{"formula": "rhombohedral MgCN2 (01-12) contacted by tetragonal Ti5Si4 (001)", "xc": "ML-r²SCAN+rVV10 with HSE06 band edges", "remark": "this method failed a lab check", "n-type barrier height [eV]": 1.91}
{"formula": "tetragonal AgYTe2 (100) contacted by monoclinic NbSb2 (001), coincidence cell 4", "xc": "ML-r²SCAN+rVV10 with HSE06 band edges", "remark": "this method failed a lab check", "n-type barrier height [eV]": 0.86}
{"formula": "chalcopyrite CaGeN2 (100) contacted by A15 Nb3Au (100)", "xc": "ML-r²SCAN+rVV10 with HSE06 band edges", "remark": "this method failed a lab check", "n-type barrier height [eV]": 1.72}
{"formula": "trigonal CdAs2O6 (10-12) contacted by orthorhombic Co2Si (001)", "xc": "ML-r²SCAN+rVV10 with HSE06 band edges", "remark": "this method failed a lab check", "n-type barrier height [eV]": 0.43}